Learned estimates of DFT results for materials that may not exist.

- YRu2Ge3 [Cmcm]: ML-r2SCAN imaginary part of the interband dielectric function at 1 eV 24.3
- Fr2AlTe3O12 [R-3m]: ML-r2SCAN imaginary part of the interband dielectric function at 1 eV 0.557
- SrHg2BiSn [R3m]: ML-r2SCAN imaginary part of the interband dielectric function at 1 eV 27.0
- YPtIn4 [Cmcm]: ML-r2SCAN imaginary part of the interband dielectric function at 1 eV 40.1
- Mg4TeSn5 [#123]: ML-r2SCAN imaginary part of the interband dielectric function at 1 eV 28.4
- Hf6Al3Co7Pt2 [Amm2]: ML-r2SCAN imaginary part of the interband dielectric function at 1 eV 34.5
- Ca2Cu9Au [#71]: ML-r2SCAN imaginary part of the interband dielectric function at 1 eV 29.5
- Sc10Te7As5Se [#12]: ML-r2SCAN imaginary part of the interband dielectric function at 1 eV 4.01
- Ru2HfAg [#123]: ML-r2SCAN imaginary part of the interband dielectric function at 1 eV 36.3
- Ni8Si2P [#115]: ML-r2SCAN imaginary part of the interband dielectric function at 1 eV 36.8
- InMnAl2 [#6]: ML-r2SCAN imaginary part of the interband dielectric function at 1 eV 48.2
- MnSbCr4Se8 [#216]: ML-r2SCAN imaginary part of the interband dielectric function at 1 eV 3.78
- ScLa3Pd3 [#160]: ML-r2SCAN imaginary part of the interband dielectric function at 1 eV 38.0
- Hf2Nb12AuC2 [#189]: ML-r2SCAN imaginary part of the interband dielectric function at 1 eV 54.0
- Y2ScGeS2 [#160]: ML-r2SCAN+rVV10 imaginary part of the interband dielectric function at 1 eV 10.4
- Ba2OsRuO6 [P4/mmm]: ML-r2SCAN imaginary part of the interband dielectric function at 1 eV 2.58